{"formula": "VNi2Pt3", "sg": "Cmm2", "xc": "ML-GGA-PBEsol", "resistivity ρ at 300 K [μΩ cm]": 26.2}
{"formula": "amorphous Ge0.8Be0.2O1.8 on 4H-SiC", "xc": "ML-r²SCAN with hybrid band edges", "remark": "a learned potential made the glass; this method failed a lab check", "conduction band offset (Ge0.8Be0.2O1.8 minus 4H-SiC) [eV]": 0.19}
{"formula": "amorphous CoZrNiY (atomic ratio Co:Zr:Ni:Y = 66:16:9:9)", "xc": "ML-r²SCAN", "remark": "a learned potential made the glass", "density [g/cm^3]": 7.78}
{"formula": "Rb3Rh2Br9", "sg": "P63/mmc", "xc": "ML-r²SCAN", "r2SCAN electronic dielectric constant": 3.91}
{"formula": "OsO2/ZnO(000-1) metal-semiconductor junction", "xc": "ML-r²SCAN with HSE06 band edges", "remark": "this method failed a lab check", "Schottky barrier to the conduction band [eV]": 1.12}
{"formula": "ordered Ge0.0625Si0.9375S2", "sg": "I-4", "case": "phosphorus substitutional on sulfur, optimal growth conditions for forming the defect", "xc": "ML-r²SCAN+rVV10 with HSE06 band edges", "remark": "further charges may be stable", "E_form (E_F at midgap) [eV]": 1.68}
{"formula": "Cu2MgTiS4", "sg": "I-42m", "xc": "ML-r²SCAN", "optical dielectric constant": 8.7}
{"formula": "InSe2", "sg": "Pa-3", "case": "selenium diffusion via vacancies, path: the easiest", "xc": "ML-HSE06 on a learned potential's paths", "E_mig [eV]": 0.76}
{"formula": "orthorhombic BiF3(101)/rhombohedral Al4C3(0001) heterostructure", "xc": "ML-r²SCAN+rVV10 with HSE06 band edges", "VBM of BiF3 relative to Al4C3 [eV]": -4.15}
{"formula": "Ba6Yb3Tc9S18O16", "sg": "Pmm2", "xc": "ML-r²SCAN", "predicted electronic band gap [eV]": 0.00}
{"formula": "RbKAuSb", "sg": "Pmmn", "xc": "ML-r²SCAN+rVV10", "hole effective mass [m₀]": 1.58}
{"formula": "AuCu/Si(001) metal-semiconductor junction, with Ca segregated at the interface", "xc": "ML-r²SCAN with HSE06 band edges", "remark": "this method failed a lab check", "Schottky barrier to the conduction band [eV]": 0.43}